Estimated by a model fitted to DFT

1. ferroelectric orthorhombic HfO2, Sn atom occupying a Hf site next to a vacant O site: surrogate HSE06 complex binding energy, Sn_Hf(-1) + v_O(0) → Sn_Hf–v_O(-1) 1.68 eV